Machine-learning estimates, not calculations

ML-estimated HSE06 hybrid DFT predicts that the Si_{F}–Si_{Ca} complex in fluorite CaF₂ has a binding energy (positive means attraction) for Si_{Ca}⁰ + Si_{F}⁻² -> (Si_{Ca}-Si_{F})⁻² of 2.68 eV.

surrogate HSE06 hybrid DFT predicts that Be on B's site next to Hf on B's site in BN (F-43m) has a binding energy (positive means attraction) for Be_{B}⁻¹ + Hf_{B}⁺¹ -> (Be_{B}-Hf_{B})⁰ of 0.83 eV.

ML-predicted HSE06 hybrid DFT gives the W_{In}–W_{In} complex in InGaZnO₄ (No. 10) (an ordered alloy) a binding energy (positive means attraction) for W_{In}⁺¹ + W_{In}⁺² -> (W_{In}-W_{In})⁺³ of -0.22 eV.

ML-HSE06 hybrid DFT gives the K_{Ga}–C_{Ga} complex in wurtzite GaN a binding energy (positive means attraction) for C_{Ga}⁺¹ + K_{Ga}⁻¹ -> (C_{Ga}-K_{Ga})⁰ of 2.02 eV.

ML-estimated HSE06 hybrid DFT predicts that the Clᵢ–Sc_{Be} complex in wurtzite BeO has a binding energy (positive means attraction) for Sc_{Be}⁺¹ + Clᵢ⁰ -> (Sc_{Be}-Clᵢ)⁺¹ of 0.77 eV.

ML-estimated HSE06 hybrid DFT predicts that B on Zn's site next to P on O's site in wurtzite ZnO (P63mc) has a binding energy (positive means attraction) for B_{Zn}⁺¹ + P_{O}⁰ -> (B_{Zn}-P_{O})⁺¹ of 0.98 eV.

surrogate HSE06 hybrid DFT gives the Hᵢ–Sn_{Zn} complex in zinc blende ZnS a binding energy (positive means attraction) for neutral pair from neutral constituents of 1.39 eV.

estimated HSE06 hybrid DFT predicts that the Liᵢ–Fᵢ complex in 4H-SiC has a binding energy (positive means attraction) for neutral pair from neutral constituents of 4.23 eV.